The following values are all machine-learning estimates of the named functional's results, rather than calculations or measurements. Some random noise has been added.

For an interstitial sulfur atom at the buried interface of Ta2C-covered Si(001) (remark: an idealized interface), the estimated DFT (r2SCAN) solute segregation energy (energy with the dopant at its preferred interface site less that with it in the semiconductor) is -2.8 eV.
With exchange and correlation described by estimated DFT (r2SCAN), the segregation energy per dopant atom for the ZrMo2 (relaxed from COD 1522745)/Si(111) heterointerface hosting a substitutional tellurium atom (remark: an idealized interface) is -1.9 eV.
For the PdGe/Si(111) interface with a single manganese interstitial (remark: an idealized interface), estimated DFT (r2SCAN) gives the interfacial dopant segregation energy as -2.0 eV.
Method: estimated DFT (r2SCAN); property: segregation energy (best interface site versus semiconductor bulk, negative values favour pile-up); structure: magnesium on the Si sublattice in the interfacial region of HfN/SiGe(110) (remark: an idealized interface); value: -1.2 eV.
With exchange and correlation described by estimated DFT (r2SCAN), the bulk-to-interface transfer energy (dopant energy at the best interface site minus that in the semiconductor) for an interstitial carbon atom where CoSi (FeSi type) meets Si(110) (remark: an idealized interface) is -1.8 eV.
For one sodium atom in an interstitial position at the plane of contact between HfN and Si(110) (remark: an idealized interface), the segregation energy (energy change on moving the dopant from inside the semiconductor to its most stable interface site) expected from estimated DFT (r2SCAN) is -0.4 eV.
